Estimated by a model fitted to DFT

surrogate HSE06 run on bulk hexagonal BN, single O atom replacing N and the Ga_B substitutional defect on neighbouring sites finished: binding energy (positive if they attract) (Ga_B(0) + O_N(+1) → Ga_B–O_N(+1)) = 1 eV